# Machine-learning estimates

## monoclinic CaS3O10 (space group P21/c)
ML-r2SCAN meta-GGA results
mh*: 14.3 m₀

## amorphous B40Si30Ba30 oxide
ML-r2SCAN with HSE06's shift results
remark: a learned potential made the glass; this method failed a lab check
predicted Eg (Tauc): 6.43 eV

## NaSbO3–Ba0.5Sr0.5HfO3 heterointerface grown on LaInO3(001)
an ML model of a dielectric-dependent hybrid + SOC results
remark: this method failed a lab check
conduction band lineup (Ba0.5Sr0.5HfO3 measured from NaSbO3): 3.57 eV

## monoclinic Fr4HI2Cl (space group P2/m)
ML-HSE06 hybrid DFT results
predicted electronic band gap: 3.90 eV